Estimated by a model fitted to DFT

- YNiBi(110) (F-43m) grown on LiBr(100) (Fm-3m): ML-estimated r2SCAN+rVV10 work of separation 0.48 J/m²